P63/mmc Hf(0001) on Fm-3m PbSe(100)
functional: ML-r2SCAN+rVV10 with HSE06 band edges
remark: this method failed a lab check
Schottky barrier Φn: -0.01 eV